Estimates for ideal, clean interfaces

I4/mcm Ir3Si(001) on P4/mmm NbIr(110) was studied in ML-estimated r2SCAN+rVV10, where its W_sep equals 5.83 J/m².

Within ML-estimated r2SCAN+rVV10, a cubic MgPd(111)/bcc K(110) stack is found to have a W_sep of 1.18 J/m².

Within ML-estimated r2SCAN+rVV10, a cubic ZrO₂(110)/α-AlAsO₄(011̄2) stack is found to have a W_sep of 1.79 J/m².

Within ML-estimated r2SCAN+rVV10, a hexagonal Hf₂S(0001)/tetragonal TiH₂(101) stack is found to have a W_sep of 2.76 J/m².

a hexagonal TaB₂(101̄1)/hexagonal Ti₂AlC(0001) stack was studied in ML-estimated r2SCAN+rVV10, where its W_sep equals 4.64 J/m².

a hexagonal NiSb(0001)/rhombohedral CaCO₃(0001) stack was studied in ML-estimated r2SCAN+rVV10 (remark: this method failed a lab check: work of separation), where its W_sep equals 0.91 J/m².

an orthorhombic Ti₆Ge₅(010)/cubic HfB₁₂(100) stack was studied in ML-estimated r2SCAN+rVV10, where its W_sep equals 3.44 J/m².

an orthorhombic AlGaN₂(100) [wurtzite (11-20)]/cubic Rb₂Se(111) stack was studied in ML-estimated r2SCAN+rVV10, where its W_sep equals 0.33 J/m².

Within ML-estimated r2SCAN+rVV10, the Na(110)/O-terminated delafossite-type PtCoO₂(0001) interface (remark: this method has passed no lab check, and failed one on pairs that react) is found to have a W_sep of 3.35 J/m².

Fddd TiSi2(010) on P63/mmc La(0001) was studied in ML-estimated r2SCAN+rVV10, where its W_sep equals 2.61 J/m².

Imm2 Cu2SnTe3(101) on R-3m Y2C(0001) was studied in ML-estimated r2SCAN+rVV10, where its W_sep equals 2.17 J/m².

Within ML-estimated r2SCAN+rVV10, a L10 NbIr(100)/cubic TaIr₃(110) stack is found to have a W_sep of 7.17 J/m².

Ni(111) on W2C(111) (ζ-Fe2N structure) was studied in ML-estimated r2SCAN+rVV10 (remark: this method has passed no lab check, and failed one on pairs that react), where its W_sep equals 3.82 J/m².

Within ML-estimated r2SCAN+rVV10, a hexagonal NbN(101̄0)/cubic FeSi(110) stack (remark: this method failed a lab check: work of separation) is found to have a W_sep of 2.01 J/m².

an orthorhombic Ag₂SO₄(011)/orthorhombic Ag₂SeO₄(011) stack was studied in ML-estimated r2SCAN+rVV10, where its W_sep equals 0.97 J/m².

Within ML-estimated r2SCAN+rVV10, an α-Ti₃AlC₂(0001)/rhombohedral PtTe(0001) stack is found to have a W_sep of 2.69 J/m².

an orthorhombic SrSn(010)/tetragonal ZnSnP₂(101) stack was studied in ML-estimated r2SCAN+rVV10 (remark: this method failed a lab check: work of separation), where its W_sep equals 0.92 J/m².

P-3m1 ZrSe2(0001) on P41212 TeO2(101) was studied in ML-estimated r2SCAN+rVV10, where its W_sep equals 0.25 J/m².

P-3m1 La2O3(01-11) on P21/m In6S7(101) was studied in ML-estimated r2SCAN+rVV10, where its W_sep equals 0.82 J/m².

Pnma SrRuO3(010) on Fm-3m PtIn2(111) was studied in ML-estimated r2SCAN+rVV10, where its W_sep equals 1.75 J/m².

a cubic BaNbO₃(110)/monoclinic ZrTe₃(001) stack was studied in ML-estimated r2SCAN+rVV10, where its W_sep equals 0.83 J/m².

Within ML-estimated r2SCAN+rVV10, the AgMg(110)/Sc-terminated aluminium diboride-type ScB₂(112̄1) interface (remark: this method has passed no lab check, and failed one on pairs that react) is found to have a W_sep of 1.56 J/m².

Within ML-estimated r2SCAN+rVV10, the Ce(001)/rhombohedral trifluoride-type AlF₃(101̄0) interface (remark: this method failed a lab check: a work of adhesion's change between two substrates) is found to have a W_sep of 1.47 J/m².

Within ML-estimated r2SCAN+rVV10, a tetragonal TiSb₂(112)/trigonal TiSe₂(0001) stack is found to have a W_sep of 0.56 J/m².

a cubic Nb₃Sn(100)/α-Pt₂Si(100) stack was studied in ML-estimated r2SCAN+rVV10, where its W_sep equals 3.81 J/m².

a bcc Nb(100)/tetragonal Ca₄As₂O(001) stack was studied in ML-estimated r2SCAN+rVV10 (remark: this method failed a lab check: work of separation), where its W_sep equals 1.42 J/m².

Within ML-estimated r2SCAN+rVV10, a cubic V₃Ge(111)/orthorhombic SrZnO₂(001) stack (remark: this method failed a lab check: work of separation) is found to have a W_sep of 2.53 J/m².

the Cu(111)/antifluorite-type Li₂O(110) interface was studied in ML-estimated r2SCAN+rVV10 (remark: this method failed a lab check: a work of adhesion's change between two substrates), where its W_sep equals 1.19 J/m².

a pyrochlore Bi₂Ir₂O₇(100)/β-In₂S₃(001) stack was studied in ML-estimated r2SCAN+rVV10 (remark: this method failed a lab check: work of separation), where its W_sep equals 0.86 J/m².

Within ML-estimated r2SCAN+rVV10, a tetragonal Zr₃Si(100)/hcp Lu(101̄0) stack is found to have a W_sep of 3.02 J/m².

a ferroelectric orthorhombic ZrO₂(100)/cubic ScN(100) stack was studied in ML-estimated r2SCAN+rVV10, where its W_sep equals 1.78 J/m².

Within ML-estimated r2SCAN+rVV10, Pm-3n Nb3Pt(110) on P-3m1 Ti2O(0001) is found to have a W_sep of 4.98 J/m².